Estimates, from a fitted model

Columns: ML-estimated linear thermal expansion coefficient [10⁻⁶/K]; ML-estimated volume per atom [Å³]; ML-estimated elastic modulus [GPa]; ML-estimated formation energy [eV per atom]
Al2HgO4 | 6.9 10.84 166 -2.58
InAgSn | 22 22.9 53 -0.06
BrLa3O4 | 14 19.01 100 -3.64
CHf2O | 7.6 12.08 329 -2.05
S15Sb6Te2 | 17 25.2 34.1 -0.19
Zn0.5Co2.5O4 | 9 9.33 213 -1.39
H3Mg2O16P5 | 13 11.13 93 -2.40
CaV0.9W0.1O3 | 13 10.97 214 -2.96
O4SiSn | 4.7 11.61 195 -2.50
Hf2NS | 7.9 14.34 282 -1.81
Ge3LiSr2 | 17 24.8 73 -0.58
Cs2O15Ta3VZr2 | 3.1 16.19 126 -3.08
OSeSi | 12 21.9 35.5 -1.78
Ce0.95Yb0.05 | 9 33.6 31.1 -0.07
Ge0.82Sn0.18O2 | 5.5 10.01 300 -1.96
orthorhombic HoO3Sm (#62) | 9 14.30 188 -3.85
InPTi2 | 11 17.07 161 -0.88
Dy2Se3 | 12 25.4 83 -2.10
Sn2AsSe | 17 25.5 58 -0.27
orthorhombic Cs2Ni3O14V4 (#36) | 13 15.12 73 -2.12
AgYF4 | 17 13.87 77 -3.32
Ni0.2Ca0.8O | 14 12.66 192 -2.84
cubic Ti0.0072Al0.1128Fe2.77O4 (#227) | 10 10.36 174 -1.75
Mg5Pd6 | 17 15.87 99 -0.65
As2K2O8Pd | 22 15.62 54 -1.53
orthorhombic LaCr0.88Mg0.12O3 (#62) | 9 11.75 236 -3.21
Cu2O4Sn | 9 11.11 147 -1.25
Xe0.98Ba0.02 | 51 59.6 4.05 -0.62
CrLu7O12 | 8.0 13.18 200 -3.68
BrCl2N3Tl | 34 24.8 13.3 -0.13
Al4O4Si | 5.5 13.71 159 -2.48
P63/mmc Ti6FeSiC4 | 10 11.69 320 -0.85